Rough figures, taken from calculations and perturbed at random

Q: What does approximate HSE06 give for Pt on the Si sublattice as a nearest neighbour of one B atom in place of a host Si atom in diamond cubic Si (space group Fd-3m)?
A: The binding energy of the complex formed via B_Si(-1) + Pt_Si(0) → B_Si–Pt_Si(-1) is -0.16 eV.

Q: What does approximate r2SCAN give for F(i) [-1] in GaAs (space group F-43m) (zinc-blende)?
A: The migration energy (in all three dimensions) is 0.9 eV.

Task: estimate the approximate HSE06 result for chlorine on the oxygen site next to lanthanum replacing an aluminum atom in α-Al2O3 (remark: Cl_O–La_Al(-1) has rearranged away from the named sites; the host may rearrange around Cl_O–La_Al(-1); the host may rearrange around Cl_O(-1)).
Answer: complex binding energy for total charge -1 1.13 eV

Task: estimate the approximate HSE06 result for fluorine replacing an oxygen atom paired with a silicon vacancy in α-quartz SiO2.
Answer: energy of the 0/-1 transition above the valence band top 4.03 eV

Q: What does approximate HSE06 give for La on Hf's site next to Zr on Hf's site in HfO2 (space group Pca21)?
A: The energy lowering upon pairing, La_Hf(-1) + Zr_Hf(0) → La_Hf–Zr_Hf(-1) is -0.35 eV.

Q: What does approximate HSE give for a defect pair of germanium on the silicon site and vanadium on the silicon site in 4H-SiC?
A: The binding energy (positive if they attract) (Fermi level at the conduction band's bottom) is -0.21 eV.

Task: estimate the approximate HSE06 result for an extra, interstitial H atom paired with an extra, interstitial N atom in wurtzite AlN.
Answer: binding energy of the 0 complex 2.31 eV

Task: estimate the approximate HSE06 result for N on the O sublattice and a single Ca atom replacing Ga side by side in monoclinic Ga2O3 (remark: Ca_Ga–N_O(+1) has rearranged away from the named sites; the host may rearrange around Ca_Ga–N_O(+1)).
Answer: pair binding energy (Ca_Ga(-1) + N_O(+2) → Ca_Ga–N_O(+1)) 1.52 eV

Task: estimate the approximate HSE06 result for a complex of one F atom in place of a host N atom and C on the Ga sublattice at nearest-neighbour separation in wurtzite GaN (space group P63mc).
Answer: transition level above valence band (+2/0) 2.71 eV